Estimates, from a fitted model

compound | ML-estimated energy gap [eV]
gallium iron oxide (Ga1.3Fe0.7O3): 2.55
VZn2Bi0.8In0.2O6: 2.55
B16 Cd3 K2 O28: 4.51
Cu3 O3 Sm1: 2.24
SrLi2Sn0.85Ge0.15S4: 3.15
CsMg0.09W1.91O6: 3.22
copper yttrium indium selenide (CuY0.3In0.7Se2) [I-42d, No. 122]: 1.25
Cd2 La1 Sb2: 0.28